Machine-learning estimates, not calculations

| crystal | theory | remark | work of separation W_sep [J/m²] |
|---|---|---|---|
| Im-3m K(111) on Fm-3m BaF2(111) | ML-predicted r2SCAN+rVV10 | this method failed a lab check: work of separation | 0.3 |
| hexagonal C (0001)/hexagonal Mg (10-11) stack | ML-predicted r2SCAN+rVV10 | - | 0.4 |